Output of a DFT surrogate for materials that may not exist (not calculations)

Calculations on CsRb₂F₅ [P4/mmm, tetragonal] with ML-r2SCAN yield a valence band DOS mass of 14 m0.
Calculations on Al4P6C12Te [I-43m] with ML-r2SCAN yield a valence band DOS mass of 3.2 m0.
Calculations on In₃Na₆Sb₂AsSe₁₂ [P2₁, monoclinic] with ML-r2SCAN+rVV10 yield a valence band DOS mass of 3.9 m0.
With ML-r2SCAN+U, we obtain for BaPbCr2O5 [P1] a valence band DOS mass of 6 m0.
With ML-r2SCAN, we obtain for ReNaCs₄O₆ [C2/m, monoclinic] a valence band DOS mass of 11 m0.
With ML-r2SCAN+rVV10, we obtain for LiTlBr4 [I-4] a valence band DOS mass of 5 m0.
With ML-r2SCAN+rVV10, we obtain for Au₃LaS₃ [Fddd, orthorhombic] a valence band DOS mass of 1.2 m0.
With ML-r2SCAN, we obtain for SrSn₅O₈ [F4̄3m, cubic] a valence band DOS mass of 5 m0.
Calculations on SiSb [Cmc2₁, orthorhombic] with ML-r2SCAN+rVV10 yield a valence band DOS mass of 0.9 m0.
Calculations on C₁₁H₁₅V₃O₆ [P1̄, triclinic] with ML-r2SCAN+rVV10 yield a valence band DOS mass of 13 m0.
With ML-r2SCAN, we obtain for NaLiTcF6 [P-31c] a valence band DOS mass of 25 m0.
Calculations on RbCO2N6 [P21/c] with ML-r2SCAN yield a valence band DOS mass of 18 m0.
Calculations on Zn₂V₃InP₆F₂₄ [P1, triclinic] with ML-r2SCAN+U yield a valence band DOS mass of 15 m0.
Calculations on UTl₃O₂F₅ [I4₁/a, tetragonal] with ML-r2SCAN yield a valence band DOS mass of 4 m0.
With ML-r2SCAN, we obtain for W₂LuLiO₈ [P2/c, monoclinic] a valence band DOS mass of 5 m0.
With ML-r2SCAN+rVV10, we obtain for C₂₆H₁₄Cl₂I₂O₄ [P1̄, triclinic] a valence band DOS mass of 5 m0.